glassy Ge–As–P–Se (19 at.% Ge, 20 at.% As, 13 at.% P and 48 at.% Se) by ML-r2SCAN meta-GGA (remark: a learned potential made the glass) → static dielectric constant 11.2
Cu4 La2 Mg8 Pt9 Rh1 (space group P1̄) by ML-r2SCAN meta-GGA → estimated band gap 0.00 eV
single-layer α-In₂Se₃ (tetrahedral In down) in contact with PtTe₂ by ML-r²SCAN+rVV10 with HSE06 band edges (remark: this method failed a lab check) → φBn 0.39 eV
Al1 Ba1 La1 Mo1 O6 (space group P2₁/m) by ML-r²SCAN+U → estimated band gap 1.24 eV
C1 Co2 Hg2 Y2 (space group I4/mmm) by ML-r2SCAN meta-GGA (remark: without LO-TO splitting) → maximum zone-center phonon frequency (no LO-TO splitting) 650 cm-1
TbCu3B2 (space group P6/mmm) by ML-r²SCAN+rVV10 → shear modulus of elasticity 83 GPa
Ni3InSb5 (space group C2/c) by ML-r2SCAN meta-GGA → ΔEf -0.17 eV per atom
MgSnAsP (space group I212121), O on P's site by ML-HSE06 hybrid DFT (remark: further charges may be stable) → (+/0) defect level above the top of the valence band 0.64 eV